Rough figures, taken from calculations and perturbed at random

Compound	Symmetry	System	Method	Remark	Result
4H-SiC	#186	Si-site Ga complexed with Si-site Ga	approximate hybrid DFT (HSE06)	-	binding energy (positive if they attract) (between neutral defects) -0.03 eV
alpha-quartz SiO2	-	Si-site Mg complexed with Cu in an interstitial position	approximate hybrid DFT (HSE06)	Mg_Si–Cu_i(+1) can rearrange into a lower defect; Mg_Si–Cu_i(0) can rearrange into a lower defect; Mg_Si–Cu_i can rearrange into a lower defect	transition level above valence band (+1/0) 1.05 eV
2H-MoS2	-	S-site O complexed with Mo-site Ti	approximate hybrid DFT (HSE06)	-	binding energy (positive if they attract) (O_S(0) + Ti_Mo(-1) → O_S–Ti_Mo(-1)) 0.84 eV
zinc-blende GaAs	-	Ga-site Sn complexed with As-site Te	approximate hybrid DFT (HSE06)	-	binding energy (positive if they attract) (between neutral defects) -0.31 eV
bixbyite In2O3	-	In-site Si complexed with In-site Zr	approximate hybrid DFT (HSE06)	-	binding energy (positive if they attract) (between neutral defects) 0.13 eV
B1 MgO	-	O-site F complexed with Mg-site Ga	approximate hybrid DFT (HSE06)	-	binding energy (positive if they attract) (F_O(+1) + Ga_Mg(-1) → F_O–Ga_Mg(0)) 1.74 eV
wurtzite ZnO	#186	Zn-site In complexed with O-site N	approximate hybrid DFT (HSE06)	-	binding energy (positive if they attract) (Fermi level at mid-gap) 0.86 eV
diamond-cubic Ge	Fd-3m	As on Ge's site next to P on Ge's site	approximate hybrid DFT (HSE06)	-	transition level above valence band (+1/0) -0.03 eV
wurtzite AlN	#186	Al-site Be complexed with Al-site Ca	approximate hybrid DFT (HSE06)	-	binding energy (positive if they attract) (between neutral defects) 0.65 eV
InGaZnO4	#10	O-site F complexed with Zn-site Li, ordered alloy phase	approximate hybrid DFT (HSE06)	-	transition level above valence band (+1/0) 0.61 eV
diamond cubic Si	Fd-3m	Ge on Si's site next to interstitial H	approximate hybrid DFT (HSE06)	-	binding energy (positive if they attract) (Fermi level at mid-gap) 0.1 eV
tetragonal SrTiO3	I4/mcm	Sc on Ti's site next to a vacancy of Sr	approximate hybrid DFT (HSE06)	sensitive to the host's soft mode; the perfect host can distort, which the reference lacks; the host may rearrange around Sc_Ti–v_Sr(0); the host may rearrange around v_Sr(0)	binding energy (positive if they attract) (between neutral defects) 0.56 eV
monoclinic Ga2O3	-	Ga-site Fe complexed with Li in an interstitial position	approximate hybrid DFT (HSE06)	-	binding energy (positive if they attract) (Fe_Ga(+1) + Li_i(+1) → Fe_Ga–Li_i(+2)) -0.04 eV
zinc-blende ZnS	F-43m	vacancy of Zn next to a vacancy of Zn	approximate hybrid DFT (HSE06)	v_Zn–v_Zn(0) can rearrange into a lower defect; v_Zn–v_Zn can rearrange into a lower defect	binding energy (positive if they attract) (between neutral defects) 1.03 eV
wurtzite GaN	P63mc	Mg on Ga's site next to a vacancy of Ga	approximate hybrid DFT (HSE06)	Mg_Ga–v_Ga can rearrange into a lower defect	transition level below conduction band (-2/-3) 1.21 eV
HfSiO4	I41/amd	P on Si's site next to Si on Hf's site	approximate hybrid DFT (HSE06)	-	binding energy (positive if they attract) (between neutral defects) 2.54 eV
rutile SnO2	-	O-site N complexed with Sn-site Sb	approximate hybrid DFT (HSE06)	N_O–Sb_Sn(+6) may not be converged; the host may rearrange around N_O–Sb_Sn(+6); N_O(+5) can rearrange into a lower defect; N_O(+5) may not be converged; the host may rearrange around N_O(+5)	binding energy (positive if they attract) (Fermi level at the valence band's top) -0.75 eV
zinc-blende Si0.5Ge0.5	#216	Si-site B complexed with a missing Si atom, ordered alloy phase	approximate hybrid DFT (HSE06)	B_Si–v_Si can rearrange into a lower defect	transition level above valence band (0/-1) 0.68 eV
Si2N2O	Cmc21	Al on Si's site next to interstitial H	approximate hybrid DFT (HSE06)	-	transition level above valence band (0/-2) 5.47 eV
bixbyite Sc2O3	#206	As hopping between interstitial positions, net charge +5	approximate DFT (r2SCAN)	r2SCAN's barrier changed by -0.57 eV from the smaller supercell to the larger, so it may not be converged in the cell's size	migration barrier (in all three dimensions) 1.98 eV
θ-Al2O3	#12	migration of the Si_Al–V_Al pair, doubly negative	approximate DFT (r2SCAN)	-	migration barrier (along [0 1 0]) 3.16 eV
A-type La2O3	-	La-site Ge complexed with a missing O atom	approximate hybrid DFT (HSE06)	-	transition level above valence band (+3/+1) 2.7 eV
HfO2	#29	Hf-site La complexed with Hf-site Mg	approximate hybrid DFT (HSE06)	the host may rearrange around Mg_Hf(0)	binding energy (positive if they attract) (between neutral defects) 1.17 eV
bixbyite Y2O3	-	Y-site Si complexed with a missing Y atom	approximate hybrid DFT (HSE06)	the host may rearrange around Si_Y–v_Y(-4); Si_Y–v_Y(-4) may not be converged	transition level above valence band (-2/-4) 5.2 eV